Rough figures, taken from calculations and perturbed at random

When the Mg_{Hf}–Sc_{Hf} complex in monoclinic HfZrO4 (Pc) (ordered mixed crystal) is calculated with approximate HSE06, the ε(1−/3−) − E_v is 1.53 eV.
We ran approximate HSE06 on Na migration by the interstitial mechanism in HfO2 (Pca21) (polar orthorhombic, charge +1) (remark: 2 of the search's elastic bands or relaxations gave no result, which could hide a lower path) and found that its migration barrier E_m in the [0 0 1] direction is 2.33 eV.
When the V_{Si}–H_{i} complex in 4H-SiC is calculated with approximate HSE06 (remark: v_Si–H_i can rearrange into a lower defect; v_Si can rearrange into a lower defect), the binding energy (energy cost of separating the pair) for V_{Si}[1−] + H_{i}[1+] → (V_{Si}-H_{i})[0] is 4.5 eV.
We ran approximate HSE06 on the C_{O}–Ga_{In} complex in bixbyite In2O3 (Ia-3) and found that its ε(3+/2+) − E_v is 2 eV.